{"formula": "Cs3Cr2O8H", "sg": "C2/c", "xc": "ML-r2SCAN meta-GGA", "electronic dielectric permittivity εel (r2SCAN meta-GGA)": 2.75}